# Machine-learning estimates for possibly hypothetical materials

We ran ML-r2SCAN on SrLa3Si3GePd8Pt4 (space group I4/mmm, No. 139) and found that its least unscreened plasma energy over polarisations is 2.23 eV.
We ran ML-r2SCAN on Mg2Au6In (space group C2/m, No. 12) and found that its least unscreened plasma energy over polarisations is 6.25 eV.
We ran ML-r2SCAN on Sr5Cu4Zn (space group P4/mmm, No. 123) and found that its least unscreened plasma energy over polarisations is 4.48 eV.
We ran ML-r2SCAN on ZrAl24Co15Ni5Pd3 (space group P-4m2, No. 115) and found that its least unscreened plasma energy over polarisations is 2.81 eV.
We ran ML-r2SCAN on SrPd2Ag2B (space group Cmmm, No. 65) and found that its least unscreened plasma energy over polarisations is 3.74 eV.
We ran ML-r2SCAN on Mg2TaGa7PdC (space group I4mm, No. 107) and found that its least unscreened plasma energy over polarisations is 2.81 eV.
We ran ML-r2SCAN on CaAl4Zn (space group C2/m, No. 12) and found that its least unscreened plasma energy over polarisations is 4.28 eV.
When Ag2Sb (space group P4/nmm) is calculated with ML-r2SCAN, the least unscreened plasma energy over polarisations is 5.43 eV.
When Ge2InB (space group Cmcm) is calculated with ML-r2SCAN, the least unscreened plasma energy over polarisations is 3.01 eV.
When Pt12Mn3Bi (space group P4/mmm, No. 123) is calculated with ML-r2SCAN, the least unscreened plasma energy over polarisations is 3.00 eV.
We ran ML-r2SCAN on Ca2Pd2La (space group Fdd2, No. 43) and found that its least unscreened plasma energy over polarisations is 1.85 eV.
We ran ML-r2SCAN on Mg2IrGe (space group Amm2, No. 38) and found that its least unscreened plasma energy over polarisations is 2.97 eV.
When Mn2TaIr (space group I4/mmm, No. 139) is calculated with ML-r2SCAN, the least unscreened plasma energy over polarisations is 2.84 eV.
We ran ML-r2SCAN on Sr21Hf5In23Co14 (space group I4/m) and found that its least unscreened plasma energy over polarisations is 1.12 eV.
We ran ML-r2SCAN on Ti8In4CN3 (space group P-3m1) and found that its least unscreened plasma energy over polarisations is 1.86 eV.
When La8AgMg2 (space group C2/m, No. 12) is calculated with ML-r2SCAN, the least unscreened plasma energy over polarisations is 2.20 eV.
When Mg22B9Ir19Pt2 (space group P63mc) is calculated with ML-r2SCAN, the least unscreened plasma energy over polarisations is 1.97 eV.
When HfMoZn2 (space group P4/mmm, No. 123) is calculated with ML-r2SCAN, the least unscreened plasma energy over polarisations is 3.47 eV.
When Ga6CuBi (space group P4/mmm, No. 123) is calculated with ML-r2SCAN, the least unscreened plasma energy over polarisations is 6.75 eV.
When TbSmIn2Au2 (space group Pm) is calculated with ML-r2SCAN, the least unscreened plasma energy over polarisations is 2.24 eV.
When BaHf3Sc12Ni3Pd8Pt (space group P21/m) is calculated with ML-r2SCAN, the least unscreened plasma energy over polarisations is 1.47 eV.
We ran ML-r2SCAN on Mg4Cu3Ge3Pd6 (space group R-3m, No. 166) and found that its least unscreened plasma energy over polarisations is 4.55 eV.
We ran ML-r2SCAN on Mn4CuHfS2 (space group P-6m2, No. 187) and found that its least unscreened plasma energy over polarisations is 1.34 eV.
We ran ML-r2SCAN on Mg6Cr2Cu (space group Immm, No. 71) and found that its least unscreened plasma energy over polarisations is 2.84 eV.